Predictions of a model fitted to DFT for real and hypothetical materials (not first-principles results):

We ran ML-r2SCAN meta-GGA on LaSnAsSe2 in Cmcm and found that its G is 28.7 GPa.